# Estimates from a network trained on simulations for known or invented materials (not simulated directly)

When AlGaSb2 (001) with a ZrPd3 overlayer is calculated with ML-r2SCAN, the areal energy density of the interface is 0.68 J m-2.
We ran ML-r2SCAN on ZnSe (001) with a V2AlC overlayer and found that its areal energy density of the interface is 0.49 J m-2.
We ran ML-r2SCAN on ZrCr2 on InAlAs2(001) and found that its areal energy density of the interface is -0.02 J m-2.
We ran ML-r2SCAN on AlGaN2 (10-10) with a VB overlayer and found that its areal energy density of the interface is 2.77 J m-2.
We ran ML-r2SCAN on WIr3 on 6H-SiC(0001) and found that its areal energy density of the interface is 0.96 J m-2.
We ran ML-r2SCAN on LaC2 on Ga2AsSb(110) and found that its areal energy density of the interface is -0.33 J m-2.
When In on AlAs(001) is calculated with ML-r2SCAN, the areal energy density of the interface is 0.42 J m-2.
When AlGaN2 (000-1) with a LaIr2 overlayer is calculated with ML-r2SCAN, the areal energy density of the interface is 1.46 J m-2.
We ran ML-r2SCAN on SiGe (001) with a PtTe2 overlayer and found that its areal energy density of the interface is 0.51 J m-2.
When Ga2AsSb (001) with a HfSi2 overlayer is calculated with ML-r2SCAN, the areal energy density of the interface is 0.32 J m-2.
When InGaAs2 (001) with a NbO overlayer is calculated with ML-r2SCAN, the areal energy density of the interface is -0.28 J m-2.
When AlN (10-10) with a Mo3Ge overlayer is calculated with ML-r2SCAN, the areal energy density of the interface is 2.56 J m-2.